At the ML-r²SCAN+rVV10 shifted to the HSE06 gap level, CsDySiS4 (P212121) shows a birefringence at a wavelength of 589 nm of 0.079.